Estimated by a model fitted to DFT

We ran ML-r²SCAN+rVV10 on Fm-3m HoTe(100) on P63/mmc Re(10-11) and found that its work of separation is 2.47 J/m².
When YNi₂(100)/monoclinic HfZrO₄(001) [ferroelectric hafnia (100)] is calculated with ML-r²SCAN+rVV10 (remark: this method failed a lab check: work of separation), the work of separation is 2.47 J/m².
We ran ML-r²SCAN+rVV10 on FeAl₃Si₂(001)/CsF(100) (remark: this method failed a lab check: work of separation) and found that its work of separation is 0.96 J/m².
We ran ML-r²SCAN+rVV10 on SrHg(100)/Ta₂Si(211) and found that its work of separation is 2.15 J/m².
When I-42m Cu2HgGeS4(001) on Fm-3m KI(100) is calculated with ML-r²SCAN+rVV10, the work of separation is 0.3 J/m².
We ran ML-r²SCAN+rVV10 on NbSb₂(001)/Nb₃Te(100) and found that its work of separation is 3.37 J/m².
We ran ML-r²SCAN+rVV10 on AlN(112̄0)/Sr₃V₂O₈(0001) and found that its work of separation is 1.18 J/m².
We ran ML-r²SCAN+rVV10 on P63/mmc Ti(0001) on Fm-3m La(100) and found that its work of separation is 2.68 J/m².
We ran ML-r²SCAN+rVV10 on TiN(100)/NiAs(101̄1) and found that its work of separation is 1.89 J/m².
We ran ML-r²SCAN+rVV10 on Pnma FeB(210) on P4/mmm CoPt(001) and found that its work of separation is 4.44 J/m².
We ran ML-r²SCAN+rVV10 on NdGa₂(0001)/CaBr₂(100) (remark: this method failed a lab check: work of separation) and found that its work of separation is 0.7 J/m².
We ran ML-r²SCAN+rVV10 on Ru(0001)/B₆O(0001) (remark: this method failed a lab check: work of separation) and found that its work of separation is 4.67 J/m².
We ran ML-r²SCAN+rVV10 on LaS(100)/Cu(110) and found that its work of separation is 1.69 J/m².
When Pbam Y4C5(110) on R-3m PdCoO2(01-15) is calculated with ML-r²SCAN+rVV10, the work of separation is 2.89 J/m².
When Cu₃Al(001)/Ca(111) is calculated with ML-r²SCAN+rVV10, the work of separation is 2.17 J/m².
We ran ML-r²SCAN+rVV10 on Im-3m Li(110) on Pmmn Ag3Sn(100) and found that its work of separation is 1.62 J/m².
We ran ML-r²SCAN+rVV10 on HoNiSb(110)/LaGaO₃(100) and found that its work of separation is 1.53 J/m².
When V₆Si₅(010)/CaO(100) is calculated with ML-r²SCAN+rVV10 (remark: this method failed a lab check: work of separation), the work of separation is 0.98 J/m².
We ran ML-r²SCAN+rVV10 on Ru(101̄0)/NbSe₂(0001) and found that its work of separation is 2.17 J/m².
When Nb₂B₃(010)/ZnP₂(001) is calculated with ML-r²SCAN+rVV10 (remark: this method failed a lab check: work of separation), the work of separation is 2.03 J/m².
We ran ML-r²SCAN+rVV10 on R-3 Ba2BiSbO6(01-12) on P-43m Cu3TaTe4(100) and found that its work of separation is 0.8 J/m².
When Au(111)/GaSb(100) is calculated with ML-r²SCAN+rVV10 (remark: this method failed a lab check: work of separation), the work of separation is 1.38 J/m².
When R-3m Cs2O(0001) on F-43m GaSb(110) is calculated with ML-r²SCAN+rVV10, the work of separation is 0.28 J/m².
We ran ML-r²SCAN+rVV10 on BaAg₂(011)/TaAs(001) and found that its work of separation is 1.8 J/m².